Machine-learning estimates, not calculations

Formula; Space group; Case; Method; Remark; E(+2/+4) - E_VBM [eV]
HfO2 (hafnia); Pca2_1; H_i–Br_O pair; surrogate HSE06; shallow levels aren't counted; 0.58